# ML estimates for materials that may not exist

[ML-r²SCAN+rVV10] melt-quenched amorphous HfO2-ZrO2-SrO (molar ratio 60:23:17) (remark: a learned potential made the glass): cation coordination number (mean) = 6.4
[ML-r²SCAN+U] Pt3MgYb (P21/c): universal elastic anisotropy index = 0.5
[ML-r2SCAN meta-GGA] Na6Zn5P10Au9 (P3): Fermi-level density of states = 0.20 per eV per atom
[ML-r2SCAN meta-GGA] MoLuGe (Amm2): R at λ = 550 nm = 52 %